## YMg2Ag2 (space group I4/mmm), (10-1) face
ML-r2SCAN results
meta-GGA (r2SCAN) adsorption energy for *H: -0.61 eV

## Sc2Pt2Zn (space group Immm), (010) surface
an ML model of the study of adsorption in HSE06+D4 (starting from r2SCAN's structures) results
E_ads(H) from HSE06+D4: -0.69 eV

## Ir4Si5 (space group P-4c2), (001) surface
an ML model of the study of adsorption in HSE06 (starting from r2SCAN+rVV10's structures) results
HSE06 adsorption energy of CO: -1.29 eV

## CaGdGe4 (space group Imm2), (011) surface
ML-RPBE results
chlorine adsorption energy calculated with the RPBE functional: -1.54 eV